ML-r2SCAN+rVV10 predicts that Pd(100) (Fm$\bar{3}$m)/Bi$_{2}$Ru$_{2}$O$_{7}$(100) (Fd$\bar{3}$m) (remark: this method failed a lab check) has an interfacial work of separation of 1.7 J/m2.
ML-r2SCAN+rVV10 predicts that Ti$_{3}$SiC$_{2}$(0001) (P6$_{3}$/mmc)/NbAs(001) (I4$_{1}$md), fit 2 (remark: this method failed a lab check) has an interfacial work of separation of 4.8 J/m2.
ML-r2SCAN+rVV10 gives Ti(10$\bar{1}$0) (P6$_{3}$/mmc)/CuGaS$_{2}$(110) (I$\bar{4}$2d) (remark: this method failed a lab check) an interfacial work of separation of 3.2 J/m2.
ML-r2SCAN+rVV10 gives PtGe(101) (Pnma)/Ba$_{3}$TiS$_{5}$(001) (I4/mcm), fit 2 (remark: this method failed a lab check) an interfacial work of separation of 1.0 J/m2.